ML-r2SCAN predicts that the (11$\bar{2}$0) facet of Cu4 Re1 Sb1 in P$\bar{6}$m2 has a vacuum work function of 4.6 eV.
ML-r2SCAN gives the (100) facet of cation-ordered rocksalt trilithium niobate a surface formation energy of 0.8 J m⁻².
ML-HSE06 + SOC gives an InAs$_{0.6875}$P$_{0.3125}$/Al$_{0.625}$Ga$_{0.375}$P$_{0.3125}$Sb$_{0.6875}$ heterostructure, coherently strained to (001)-oriented InP (remark: this method failed a lab check) a conduction band discontinuity ΔE$_{c}$ (positive if higher in Al$_{0.625}$Ga$_{0.375}$P$_{0.3125}$Sb$_{0.6875}$) of 1.0 eV.
ML-r²SCAN+rVV10 predicts that Sr8RhZn2 in C2/m has a ΔH$_{f}$ of -0.1 eV/atom.
ML-r²SCAN+rVV10 with HSE06 band edges gives W(110) on ZrSiO4(101) (zircon structure) a barrier height Φ$_{Bn}$ of 2.2 eV.
ML-r²SCAN+rVV10 with HSE06 band edges predicts that Fm-3m Al(111) on R-3c LaAlO3(10-11), fit 4 (remark: this method failed a lab check) has a barrier height Φ$_{Bn}$ of 1.0 eV.
ML-r2SCAN gives CaAl2 on ZnO(0001) an interfacial energy per unit area (γ$_{int}$) of -5.2 J m⁻².
ML-r2SCAN predicts that Ca2(O2)F2 in C2/m (remark: without LO-TO splitting) has a maximum zone-center phonon frequency (no LO-TO splitting) of 875 1/cm.
ML-r²SCAN+U gives Ba3 F18 Fe1 Ti2 in I4/mmm a predicted bandgap of 1.1 eV.
ML-r²SCAN+rVV10 with HSE06 band edges predicts that BaMoO$_{3}$(100)/As$_{2}$SO$_{6}$(001) (remark: this method failed a lab check) has a barrier height Φ$_{Bn}$ of 1.9 eV.
ML-r²SCAN+rVV10 with HSE06 band edges gives F-43m ZnS(110) on Fm-3m Li2S(111), fit 2 a valence band discontinuity ΔE$_{v}$ (positive if higher in ZnS) of -0.3 eV.
ML-r2SCAN gives an isolated Al solute atom in ruthenium metal in P6$_{3}$/mmc an enthalpy of solution from the pure element of -0.6 eV.
ML-r2SCAN gives Ni–W–Si amorphous alloy (57 at.% Ni, 6 at.% W and 37 at.% Si) (remark: a learned potential made the glass) a material density of 7.9 g/cm³.
ML-r2SCAN predicts that SiO$_{2}$/HfO$_{2}$ (amorphous, oxide dipole layer with Al/Ra = 50/50) (remark: a learned potential made the glass; this method failed a lab check; the HfO2 is largely crystalline) has a ΔV$_{T}$ of -0.61 V.
ML-r2SCAN gives Ni–Zr–B amorphous alloy (77 at.% Ni, 13 at.% Zr and 10 at.% B) (remark: a learned potential made the glass; the modulus is about 15% above a fully relaxed glass's) a Young's modulus of 122 GPa.
ML-r²SCAN+rVV10 gives Hf(0001) deposited on Al-terminated Ti$_{3}$AlC$_{2}$(0001) (remark: this method failed a lab check) a work of separation of 3.6 J m⁻².